Rough figures, taken from calculations and perturbed at random.

The approximate r2SCAN value of the segregation energy from bulk In0.5Ga0.5As for the In0.5Al0.5As/In0.5Ga0.5As(001) heterojunction with an interfacial Te_As defect (areal density 0.72 × 10¹⁴ cm⁻²) is 0.03 eV.
We consider arsenic in aluminum at 400 K, for which the approximate r2SCAN intergranular segregation free energy is -0.50 eV.
With the approximate HSE06 functional, the (5+/3+) transition level below the conduction band for a pair made of a carbon-for-oxygen substitution and a lanthanum-for-zirconium substitution (CO–LaZr) in ordered Hf0.5Zr0.5O2 (Pc, no. 7, chemically ordered alloy) (remark: the host may rearrange around C_O–La_Zr(+5); C_O–La_Zr(+5) may not be converged; the host may rearrange around C_O–La_Zr(+3)) works out to about 2.74 eV.
With the approximate r²SCAN (VASP, relaxed) functional, the ΔΦBn for the S-on-Si substitution with 3 Ti, 2 Ge and 1 Si neighbours at the a-Ti0.50(Si,Ge)0.50-on-Si0.5Ge0.5 contact (layer 1, site 1, sample 6) works out to about -0.2 eV.
The approximate r²SCAN+rVV10 with HSE06 band edges number for the conduction band offset Ec(MoSe2) − Ec(MoS2) of MoSe2 on MoS2 is 0.8 eV.
Modelling interstitial platinum diffusion in Si3N4 (P6_3/m, no. 176, β-phase, q = 0) with approximate HSE06, one finds that the [0 0 1] migration barrier is 0.5 eV.
With exchange and correlation described by approximate HSE06, the metastable (2+/1+) double donor level below the conduction band for a pair made of a substitutional magnesium atom and a substitutional magnesium atom (MgC–MgC) in diamond (C) (remark: Mg_C–Mg_C(+2) is lower with its parts further apart; Mg_C–Mg_C(+2) may not be converged; a lower state of Mg_C–Mg_C(+2) may be missing) is 3.46 eV.
Density functional theory with approximate dielectric-dependent hybrid with spin–orbit coupling puts the conduction band offset Ec(LaAl0.5In0.5O3) − Ec(NaTaO3) for the NaTaO3/LaAl0.5In0.5O3 heterojunction on a (001) LaGaO3 substrate (remark: this method failed a lab check: barrier for electrons) at about 2.52 eV.
In this work, the binding energy (> 0 is attractive) for (Ge_La-Zr_La)^2+ formed from Ge_La^1+ + Zr_La^1+ for a pair made of a germanium-for-lanthanum substitution and a zirconium-for-lanthanum substitution (GeLa–ZrLa) in hexagonal La2O3 (P-3m1, no. 164) at the approximate r2SCAN level is about -0.02 eV.
Turning to amorphous Al2O3 with a crystalline TaTiN2 metal gate, with 4.5 O/nm² at the interface (remark: a learned potential made the glass), the approximate r2SCAN ideal work of separation with unrelaxed surfaces amounts to about 4.48 J m⁻².
Our approximate HSE06 estimate of the metastable (5+/4+) transition level above the valence band for a pair made of an aluminum-for-titanium substitution and a nitrogen-for-oxygen substitution (AlTi–NO) in anatase TiO2 is about 0.5 eV.
For Sc3Si5/Si(100), with segregated Bi (remark: this method failed its lab check), the approximate r²SCAN with HSE06 band edges p-type Schottky barrier height is about 1.48 eV.
